Machine-learning estimates for known or invented materials (not simulated directly).

Compound & Functional & Remark & Static dielectric constant ε0 \\
\hline
amorphous S96Ge4 oxide & ML-r2SCAN & a learned potential made the glass & 6.18 \\